Every entry in this file is a machine-learned estimate of what the listed functional would return, not a calculated or measured result. Some random noise has been added.

Question: For the first-neighbour pair formed by an extra Ta atom between lattice sites and a single Na interstitial in germanium, what is the defect binding energy (pair and separate parts all uncharged, positive means bound) in ML-predicted HSE06? Answer: 0.90 eV.
System: the nearest-neighbour pair of one N atom in place of a host Ge atom and the Cu_Si substitutional defect in SiGe; functional: ML-predicted HSE06; neutral binding energy (referenced to the two isolated neutral defects, positive if pairing is favoured): 1.8 eV.
In this work, the pair binding strength (energy by which the neutral pair lies below its separate neutral constituents) for the first-neighbour pair formed by Mo at an interstitial site and Al at an interstitial site in Si (Fd-3m) at the ML-predicted HSE06 level is about 0.9 eV.
With exchange and correlation described by ML-predicted HSE06, the neutral-pair binding energy (positive when the pair is more stable than its separate neutral parts) for the first-neighbour pair formed by Co on a host lattice site and one W atom in an interstitial position in Si is 2.1 eV.
